Re4B12MoW in Pmm2 was studied in ML-PBEsol, where its E_form equals -0.4 eV atom⁻¹.
MgO(001) (rock salt type) with a Ta(110) overlayer was studied in ML-r²SCAN+rVV10 with HSE06 band edges, where its E_c − E_F at the interface equals 2.7 eV.